Calculated results with some random noise added

Formula & Case & Functional & Remark & Complex binding energy with E_F at the host's own trapped hole's level [eV] \\
\hline
monoclinic HfO2 & F interstitial in the first coordination shell of Y on the Hf sublattice & approximate HSE06 & Y_Hf–F_i(+1) can rearrange into a lower defect; Y_Hf–F_i(+1) is lower with its parts further apart; the host may rearrange around Y_Hf–F_i(+1); a lower state of Y_Hf–F_i(+1) may be missing; Y_Hf–F_i can rearrange into a lower defect; the host may rearrange around Y_Hf(+1); F_i(+1) can rearrange into a lower defect; F_i can rearrange into a lower defect & 0.78 \\